ML estimates for possibly hypothetical materials (not calculations):

Calculations on VPt in contact with Si(111) with ML-r²SCAN with HSE06 band edges (remark: this method failed a lab check) yield an electron barrier of 0.65 eV. With ML-r²SCAN, we obtain for a neutral Sn vacancy in Ag2AuSn2 (P-1) (Sn-rich) a defect formation energy of 0.58 eV. Calculations on Hf2Au in contact with InAs(001) with ML-r²SCAN with HSE06 band edges (remark: this method failed a lab check) yield an electron barrier of -0.48 eV. With ML-r²SCAN+rVV10, we obtain for the Na(110)/ZrSiO4(100) interface (remark: this method failed a lab check) a work of separation of 0.70 J/m². Calculations on the CoAl(110)/Nb-ended NbB2(0001) interface with ML-r²SCAN+rVV10 (remark: this method failed a lab check) yield a work of separation of 4.89 J/m². With ML-DFT-LDA, we obtain for Mn2Cu3Au4 (C2/m, No. 12) a shear modulus of 50 GPa. With ML-r²SCAN+rVV10, we obtain for Rb2KH3 (Ibam, No. 72) a mean lattice thermal conductivity with one isotope of each element at 300 K by the Boltzmann equation in r2SCAN of 1.75 W/(m K). With ML-r²SCAN, we obtain for AgGa5Se4S4 (P-42m, No. 111) (300 K) an isotopically pure lattice thermal conductivity of 3.02 W/(m K). With ML-r²SCAN, we obtain for ZrRuSi in contact with ZnO(10-10) an interface energy of -0.93 J/m². Calculations on the (11-24) surface plane of MgInLa4 (P6/mmm, No. 191) with ML-r²SCAN+rVV10 yield a surface energy of 0.94 J/m2. Calculations on amorphous Bi68Zr32 oxynitride with 26% N with ML-r²SCAN+rVV10 (remark: a learned potential made the glass) yield a Young's modulus of 68 GPa. With ML-HSE, we obtain for ZnMn3Te4 (P-43m) an estimated band gap of 2.57 eV. With ML-r²SCAN, we obtain for CH5NTeZn (Pbca, No. 61) a static permittivity of 6.04. Calculations on the (20-21) surface plane of Na4V2O7 (P-3m1, No. 164) with ML-r²SCAN yield a surface energy of 0.52 J/m2. Calculations on the (12-32) surface of SrTi5AlZn2 (R-3m) with an ML model of the study of adsorption in HSE06+D4 (starting from r²SCAN's structures) yield an adsorption energy of OH by HSE06+D4 of -2.62 eV. With ML-r²SCAN, we obtain for amorphous Si98Ti2 oxide (remark: a learned potential made the glass) a formation energy of -2.92 eV/atom. With ML-r²SCAN, we obtain for a neutral Ba vacancy in Ba5CaGa5 (P-6m2) (Ba-rich) a defect formation energy of 1.11 eV. With ML-r²SCAN+rVV10, we obtain for 2L-Ho2Ge4O11 (remark: this method failed a lab check) a work of separation of 0.416 J/m². With ML-r²SCAN, we obtain for NRhMo (I-4m2, No. 119) a shear modulus of 141 GPa. With ML-r²SCAN, we obtain for Hf2Ga in contact with CdZnTe2(001) an interface energy of 0.33 J/m². With ML-r²SCAN with HSE06 band edges, we obtain for an In substitutional on Hg (In_Hg) in CaHg2O2 (C2/m, No. 12) (defect formation energy minimized over growth conditions) (remark: further charges may be stable) a formation energy with Fermi level in mid gap of 1.09 eV. With ML-r²SCAN, we obtain for the (001) surface plane of Cu2MoO4 (P-1, No. 2) (from the bulk band edges) an ionization energy of 5.62 eV. Calculations on a-Ni-B-W (36 at.% B and 11 at.% W, balance Ni) with ML-r²SCAN (remark: a learned potential made the glass) yield a density of 9.75 g/cm³. Calculations on a-W-B (32 at.% B, balance W) with ML-r²SCAN (remark: a learned potential made the glass; the modulus is about 15% above a fully relaxed glass's) yield a Young's modulus of 287 GPa. With ML-r²SCAN, we obtain for ordered CoSb0.75As0.25 (Pmm2, No. 25) a plasma frequency of 3.18 eV. With ML-r²SCAN, we obtain for CuSi4Ag3F24 (P-1, No. 2) a mean electron mass of 10.6 m_e. Calculations on non-crystalline Y-Si-O (cation ratio Y:Si = 54:46) with ML-r²SCAN+rVV10 (remark: a learned potential made the glass) yield a formation energy of -3.48 eV/atom. Calculations on 2L-LaBr3 with ML-r²SCAN+rVV10 (remark: this method failed a lab check) yield a work of separation of 0.286 J/m². With ML-r²SCAN, we obtain for Gd and Mo on each other's sites in Gd2MoO6 (P2_12_12_1, No. 19) (charge: 0) an energy to exchange two nearby atoms of 2.84 eV. With ML-r²SCAN with hybrid band edges, we obtain for InGaP2 covered by amorphous LuTaO4 (remark: a learned potential made the glass; this method failed a lab check) an electron barrier of 1.68 eV. With ML-r²SCAN+rVV10, we obtain for the CuAu(101)/B-ended VB2(0001) interface (remark: this method failed a lab check) a work of separation of 2.79 J/m². With ML-r²SCAN, we obtain for YPd3 in contact with Ga2AsSb(001) an interface energy of 0.16 J/m².